Output of a DFT surrogate for known or invented materials:

TiGaAs$_{2}$Pd$_{2}$ (No. 28) by ML-r2SCAN meta-GGA -> bulk over shear modulus 2.9
BeTe (P63mc), Bi on Te's site, in the growth that favours it most by ML-r²SCAN with HSE06 band edges (remark: further charges may be stable) -> formation energy with Fermi level at valence band top (charge -1) 2.2 eV